Machine-learning estimates for real and hypothetical materials.

Sc2Mg12N3 (P-3m1) / ML-GGA-PBEsol / shear modulus: 32.8 GPa
barium chromium hydride Ba2CrH6 (Fm-3m) / ML-r²SCAN / shear modulus: 17.3 GPa
Zn6Ga10Ge9N26 (P3) / ML-r²SCAN / shear modulus: 105 GPa
Li2YMn3In3Br14 (C222) / ML-r²SCAN+U+rVV10 / shear modulus: 7.1 GPa
TiCu2O4 (P-421m) / ML-r²SCAN / shear modulus: 62 GPa
Cu2WS4 (P-42c) / ML-r²SCAN+rVV10 / shear modulus: 18.3 GPa
Sc2Se2Te (C2/m) / ML-r²SCAN+rVV10 / shear modulus: 32.4 GPa
samarium zinc nickel phosphide SmZn3Ni28P8 (I41/amd) / ML-r²SCAN / shear modulus: 76 GPa